Machine-learning estimates for possibly hypothetical materials (not first-principles results)

## Hf1 Pd3 Ru12 Sn6 Y2 (space group #47)
ML-r2SCAN meta-GGA results
transverse contraction ratio: 0.306